Q: What does ML-r²SCAN with hybrid band edges give for amorphous Sc0.8Hf0.2O0.97N0.42 on 4H-SiC (remark: a learned potential made the glass; this method failed a lab check)?
A: The ΔE$_{c}$ (Sc$_{0.8}$Hf$_{0.2}$O$_{0.97}$N$_{0.42}$ relative to 4H-SiC) is 0.07 eV.

Q: What does ML-HSE06 give for Ag$_{2}$CaS$_{4}$Sn (space group I$\bar{4}$2m)?
A: The optical dielectric constant is 5.14.

Q: What does ML-PBEsol give for the (331) facet of Heusler InPd$_{2}$Y?
A: The work function φ is 3.73 eV.

Task: estimate the ML-r2SCAN result for GePt$_{3}$Sr (space group Cmcm).
Answer: bulk modulus B$_{0}$ 132 GPa

Q: What does ML-r2SCAN give for B$_{9}$CRe$_{3}$W$_{9}$ (space group R$\bar{3}$m)?
A: The predicted VBM–CBM gap is 0.00 eV.

Q: What does ML-r²SCAN+rVV10 with HSE06 band edges give for Mo vacancy in MoSeS (space group P-3m1) (in the growth that favours it most) (remark: further charges may be stable)?
A: The defect formation energy at mid-gap is 4.01 eV.

Q: What does ML-HSE06 + spin-orbit coupling give for the GaSb/AlAs$_{1-x}$Sb$_{x}$ (x = 0.625) heterojunction (substrate: In$_{0.875}$Al$_{0.125}$As(001)) (remark: this method failed a lab check)?
A: The valence-band offset (GaSb minus AlAs$_{0.375}$Sb$_{0.625}$) is 0.69 eV.

Task: estimate the ML-r2SCAN result for a ScIr/GaN (10$\bar{1}$0) Schottky junction.
Answer: areal energy density of the interface 0.54 J/m2

Task: estimate the ML-r²SCAN+rVV10 with HSE06 band edges result for MgBr$_{2}$ (0001) [P$\bar{3}$m1] with a Nb$_{4}$AlC$_{3}$ (0001) [P6$_{3}$/mmc] overlayer (remark: this method failed a lab check).
Answer: Schottky barrier height for electrons 0.97 eV

Q: What does ML-RPBE give for the (10$\bar{1}$0) facet of C$_{4}$Hf$_{9}$Se$_{2}$ (space group P$\bar{3}$c1)?
A: The adsorption energy of atomic hydrogen at the GGA-RPBE level is -1.00 eV.

Task: estimate the ML-r²SCAN+rVV10 result for AgInSe$_{4}$Zr (space group F$\bar{4}$3m) (evaluated at temperature T = 300 K).
Answer: phonon thermal conductivity of the isotopically pure crystal 1.23 W/m·K

Task: estimate the ML-r²SCAN+rVV10 result for amorphous C$_{48}$Si$_{36}$H$_{16}$ (ρ = 2.078 g/cm³) (remark: a learned potential made the glass).
Answer: Young modulus 147 GPa

Task: estimate the ML-r2SCAN result for Ga$_{2}$TiV$_{3}$ (space group Pmmm).
Answer: orientation-averaged linear expansion coefficient α(300 K) 10.3 ppm/°C

Q: What does ML-HSE06 give for Bi$_{3}$LaTe$_{6}$ (space group P2$_{1}$/m)?
A: The predicted VBM–CBM gap is 1.07 eV.

Q: What does ML-r²SCAN with HSE06's shift give for amorphous Nb$_{2}$O$_{5}$–Ta$_{2}$O$_{5}$–TiO$_{2}$–SnO$_{2}$ (72.1 mol% Nb$_{2}$O$_{5}$, 8.1 mol% Ta$_{2}$O$_{5}$, 10.8 mol% TiO$_{2}$, 9 mol% SnO$_{2}$) (remark: a learned potential made the glass; this method failed a lab check)?
A: The predicted E$_{g}$ (Tauc) is 4.14 eV.

Q: What does ML-r²SCAN+rVV10 give for Cd$_{3}$Mo(H$_{2}$SbO$_{3}$)$_{8}$·4H$_{2}$O (space group P1)?
A: The formation energy per atom is -1.19 eV atom⁻¹.